Note: every value here is a machine-learned estimate of the named method's result; none was calculated or measured. Some random noise has been added.

Within ML-r2SCAN, the bulk-to-interface segregation energy for the Sb_Si substitutional defect where amorphous Hf0.9Si0.1O1.45N0.36 meets SiGe(001) (remark: an idealized interface; a learned potential made the glass) comes to -0.19 eV.
ML-r2SCAN | the Na/SiGe(110) heterointerface hosting the C-on-Si substitution (remark: an idealized interface) | best-site segregation energy (interface minus semiconductor interior) | -0.52 eV
For the Pd_i defect at the plane of contact between amorphous Ti0.6Zn0.4O1.6 and SiGe(001) (remark: an idealized interface; a learned potential made the glass), the minimum segregation energy (interface minus semiconductor interior, at the most favourable site) expected from ML-r2SCAN is -0.4 eV.
Estimated segregation energy (negative when the best interface site is more stable than a site inside the semiconductor) for the Cr_i defect at the boundary between Si(001) and a film of BaSi (remark: an idealized interface) (ML-r2SCAN): about -1.3 eV.
The bulk-to-interface segregation energy for the H_i defect where YGe (CrB type) meets Si(001) (remark: an idealized interface), according to ML-r2SCAN, is -1.99 eV.
The predicted segregation energy for an interstitial Ni atom at the boundary between Ge(111) and a film of Er5Si3 (remark: an idealized interface), using ML-r2SCAN, is -2.1 eV.
